Machine-learning estimates, not calculations

Task: estimate the ML-estimated r2SCAN+rVV10 result for ZrMo2(100) deposited on K3OI(100) (remark: this method failed a lab check: work of separation).
Answer: work of separation 2.36 J/m²

Q: What does ML-estimated r2SCAN+rVV10 give for Fm-3m TiN(100) on P4mm PbTiO3(210) (remark: this method failed a lab check: work of separation)?
A: The work of separation is 1.99 J/m².

Q: What does ML-estimated r2SCAN+rVV10 give for FeP2(101) deposited on Cu2WS4(001)?
A: The work of separation is 0.69 J/m².

Task: estimate the ML-estimated r2SCAN+rVV10 result for Pnma YAlO3(110) on Fm-3m K2Te(111).
Answer: work of separation 0.72 J/m²

Q: What does ML-estimated r2SCAN+rVV10 give for P63/mmc Nb2GaC(0001) on Fd-3m YRh2(110)?
A: The work of separation is 4.84 J/m².

Task: estimate the ML-estimated r2SCAN+rVV10 result for Ir(111) deposited on LaRh(001).
Answer: work of separation 3.57 J/m²

Task: estimate the ML-estimated r2SCAN+rVV10 result for YB2(10-10) deposited on MgBr2(0001) (remark: this method failed a lab check: work of separation).
Answer: work of separation 0.5 J/m²

Task: estimate the ML-estimated r2SCAN+rVV10 result for Mo(111) deposited on Ru(0001).
Answer: work of separation 4.94 J/m²

Q: What does ML-estimated r2SCAN+rVV10 give for P63/mmc Nb2GaC(0001) on Fd-3m ZnGa2O4(111) (remark: this method failed a lab check: work of separation)?
A: The work of separation is 2.92 J/m².

Task: estimate the ML-estimated r2SCAN+rVV10 result for MgB2(10-10) deposited on Mo3Ge(111).
Answer: work of separation 5.99 J/m²

Q: What does ML-estimated r2SCAN+rVV10 give for Ti(0001) deposited on YGe(001)?
A: The work of separation is 2.76 J/m².

Task: estimate the ML-estimated r2SCAN+rVV10 result for BaNb4O6(001) deposited on NbSe2(0001).
Answer: work of separation 1.26 J/m²

Task: estimate the ML-estimated r2SCAN+rVV10 result for P63/mmc NiSb(0001) on Pmmn Ag3Sn(100).
Answer: work of separation 2.34 J/m²

Task: estimate the ML-estimated r2SCAN+rVV10 result for TaIr3(100) deposited on Ni3N(0001).
Answer: work of separation 5.52 J/m²

Q: What does ML-estimated r2SCAN+rVV10 give for In(110) deposited on Pd3P2S8(0001) (remark: this method failed a lab check: work of separation)?
A: The work of separation is 0.19 J/m².

Task: estimate the ML-estimated r2SCAN+rVV10 result for MoP(0001) deposited on trigonal SiO2(10-10) (remark: this method failed a lab check: work of separation).
Answer: work of separation 3.13 J/m²

Q: What does ML-estimated r2SCAN+rVV10 give for Dy2O3(110) deposited on NaAlF4(010)?
A: The work of separation is 1.42 J/m².

Task: estimate the ML-estimated r2SCAN+rVV10 result for Be(0001) on Ti5Si3(10−10) (remark: this method has passed no lab check, and failed one on pairs that react).
Answer: work of separation 3.15 J/m²

Q: What does ML-estimated r2SCAN+rVV10 give for I4/m Ti5Se4(110) on Fm-3m CdO(100) (remark: this method failed a lab check: work of separation)?
A: The work of separation is 1.82 J/m².

Task: estimate the ML-estimated r2SCAN+rVV10 result for R-3 BaSnF6(01-12) on Fm-3m K2Te(111).
Answer: work of separation 0.32 J/m²

Task: estimate the ML-estimated r2SCAN+rVV10 result for CaHBr(001) deposited on MgTe(11-20).
Answer: work of separation 0.17 J/m²

Task: estimate the ML-estimated r2SCAN+rVV10 result for I-42d AgInSe2(110) on Fm-3m KI(100).
Answer: work of separation 0.23 J/m²

Q: What does ML-estimated r2SCAN+rVV10 give for Pd3Te2(010) deposited on SrAl4O7(110) (remark: this method failed a lab check: work of separation)?
A: The work of separation is 1.25 J/m².

Task: estimate the ML-estimated r2SCAN+rVV10 result for VH2(111) deposited on MoN(11-20).
Answer: work of separation 2.91 J/m²

Task: estimate the ML-estimated r2SCAN+rVV10 result for YbHg(110) deposited on HoAs(100).
Answer: work of separation 1.47 J/m²

Q: What does ML-estimated r2SCAN+rVV10 give for IrO2(100) deposited on AuSn(10-10)?
A: The work of separation is 1.88 J/m².

Q: What does ML-estimated r2SCAN+rVV10 give for Cu3Au(111) on C49-structured TiSi2(010) (remark: this method has passed no lab check, and failed one on pairs that react)?
A: The work of separation is 2.89 J/m².

Q: What does ML-estimated r2SCAN+rVV10 give for FeNi3(110) deposited on hexagonal MoTe2(0001) (remark: this method failed a lab check: work of separation)?
A: The work of separation is 1.35 J/m².

Q: What does ML-estimated r2SCAN+rVV10 give for I-43d Y2C3(110) on Fm-3m HfN(100)?
A: The work of separation is 2.05 J/m².

Task: estimate the ML-estimated r2SCAN+rVV10 result for Pnnm CuSe2(101) on P-3m1 HfS2(0001) (remark: this method failed a lab check: work of separation).
Answer: work of separation 0.25 J/m²

Q: What does ML-estimated r2SCAN+rVV10 give for ThP(100) deposited on PdP2O6(010) (remark: this method failed a lab check: work of separation)?
A: The work of separation is 1.53 J/m².

Task: estimate the ML-estimated r2SCAN+rVV10 result for YB2(10-11) deposited on LuMg(110).
Answer: work of separation 2.24 J/m²